Machine-learning estimates for materials that may not exist (not calculations):

At the ML-r2SCAN and HSE06 level, sodium ozonide (NaO3) (P2_1/c, No. 14) shows an ε∞ of 2.29.

At the ML-r2SCAN+rVV10 level, aluminum yttrium oxynitride glass (Y/(Al+Y) = 0.3, N/(N+O) = 0.24) (remark: a learned potential made the glass) shows a per-atom formation energy of -2.91 eV/atom.

At the ML-r2SCAN level, Sc17Ge7 (I422, No. 97) shows a formation enthalpy of -0.65 eV/atom.

According to ML-HSEsol, CdBeSe2 (I-42d, No. 122) has a total (electronic + ionic) dielectric constant of 9.0.

At the ML-r2SCAN+rVV10 level, Li(110) bonded to ZrO2(101) (tetragonal zirconia type) (remark: this method failed a lab check) shows a work of separation W_sep of 1.19 J/m2.

According to ML-r2SCAN, Ac5Ni3MoN12 (C2/m, No. 12) has a Drude plasma energy ħΩ_p of 1.34 eV.

At the ML-r2SCAN level, La2TiVS6 (P21/c) shows a hole mass of 3.3 m0.

According to ML-r2SCAN+rVV10, the (111) surface of CaY2Se4 (P2/m) has an ionization energy of 5.44 eV.

According to ML-r2SCAN, a neutral oxygen vacancy (VO) in Lu6Os2O9 (Pmmn, No. 59) (O-rich conditions) has a ΔEf of 5.73 eV.

According to ML-r2SCAN, BaSiAsN(102) (I2_12_12_1, No. 24) has a γ_surf of 0.69 J/m2.

At the ML-r2SCAN+rVV10 level, monolayer MoSi2N4 on Ni(100) shows an unrelaxed W_sep of 0.80 J/m2.

At the ML-r2SCAN level, Sc4Mn3Ag4SnS12 (Cmmm, No. 65) shows a hole mass of 1.09 m0.

According to ML-r2SCAN, lithium hexafluorobismuthate (LiBiF6) (R-3, No. 148) has an electron band mass of 1.26 m0.

According to ML-r2SCAN+rVV10, BaLaNi3 (P3m1, No. 156) has a formation enthalpy of -0.09 eV/atom.

At the ML-r2SCAN+U and HSE06 level, dibarium ferrite (Ba2Fe2O5) (P4/mmm, No. 123) shows a total (electronic + ionic) dielectric constant of 26.8.

At the ML-r2SCAN+rVV10 level, Sc0.45Hf0.25Ge0.2In0.1O1.72 glass (remark: a learned potential made the glass) shows a per-atom formation energy of -3.15 eV/atom.

According to ML-r2SCAN, Ba2ScInSe5 (Cmc2_1, No. 36) has a shear modulus of 21.6 GPa.

At the ML-r2SCAN level, nickel in tantalum at 750 K shows a Gibbs free energy of grain boundary segregation of -1.31 eV.

According to ML-r2SCAN, Na2In2MnS6 (C2/m) has an electron band mass of 3.5 m0.

At the ML-r2SCAN with HSE06's shift level, aluminum calcium oxynitride glass (Ca/(Al+Ca) = 0.24, N/(N+O) = 0.73) (remark: a learned potential made the glass; this method failed a lab check) shows a predicted Tauc gap energy ET of 3.82 eV.

According to ML-HSE06+SOC, AlAs0.9375Sb0.0625/GaAs on In0.125Al0.875As(001) (remark: this method failed a lab check) has a ΔEc (GaAs relative to AlAs0.9375Sb0.0625) of -0.20 eV.

At the ML-r2SCAN+U level, the (100) facet of titanium(III) oxide (Ti2O3) (Pnma, No. 62) shows an ionization energy of 4.20 eV.

According to ML-r2SCAN, TiV4Mn (C2/m, No. 12) has a formation enthalpy of -0.03 eV/atom.

At the ML-r2SCAN+rVV10 with HSE06 band edges level, a film of CaCl2(010) on SrTiO3(110), coincidence cell 3 shows a ΔEv (CaCl2 relative to SrTiO3) of -0.36 eV.

At the ML-r2SCAN level, RhAu3Si8(111) (Pm-3m, No. 221) shows a γ_surf of 0.82 J/m2.

At the ML-r2SCAN level, Sr2Mn3As2O2 (I4/mmm, No. 139) shows a predicted band gap of 0.41 eV.

At the ML-r2SCAN+rVV10 level, CsAgBr2(131) (Cmcm, No. 63) (from the bulk band edges) shows an ionization energy of 5.40 eV.

At the ML-r2SCAN on a learned potential's paths level, antimony diffusion via vacancies in K6BaSr2Sb6O21 (I-4, No. 82) (ion charge: 2, path: the easiest) shows a diffusion barrier of 1.85 eV.

According to ML-r2SCAN with HSE06's shift, amorphous Si13Se82Te5 (remark: a learned potential made the glass; this method failed a lab check) has a predicted Tauc gap energy ET of 1.45 eV.

At the ML-HSE06 level, GaB3Se6 (P1) shows a predicted band gap of 2.40 eV.

At the ML-r2SCAN level, Ra2PbTiO6 (P6_3/mmc, No. 194) shows a shear modulus of 67 GPa.

According to an ML model of a dielectric-dependent hybrid+SOC, the Ba0.5Pb0.5Hf0.25Ti0.75O3–SrTiO3 heterointerface, strained to BiSc0.75In0.25O3 (001) (remark: this method failed a lab check) has a ΔEc (SrTiO3 relative to Ba0.5Pb0.5Hf0.25Ti0.75O3) of 0.21 eV.